Neural-network predictions (not calculations)

[ML-r2SCAN] Eu3MnNi6Ge2Ru5 in Pmmm, #47: density of states at the Fermi level = 1.1 per eV per atom
[ML-r2SCAN] VRuBe2 in I4/mmm, #139: density of states at the Fermi level = 0.47 per eV per atom